Estimated by a model fitted to DFT

cubic TmIn<sub>3</sub>(100) grown on rhombohedral CdCN<sub>2</sub>(01-12) by ML-estimated r2SCAN+rVV10 (remark: this method failed a lab check: work of separation) => interface separation energy 1.1 J/m^2
F-43m SiC(110) on Pnma GeS(100) by ML-estimated r2SCAN+rVV10 => interface separation energy 1.95 J/m^2
tetragonal CuAu(001) grown on hexagonal C(0001) by ML-estimated r2SCAN+rVV10 => interface separation energy 0.78 J/m^2
tetragonal CuAu(110) grown on cubic Na(100) by ML-estimated r2SCAN+rVV10 => interface separation energy 1.41 J/m^2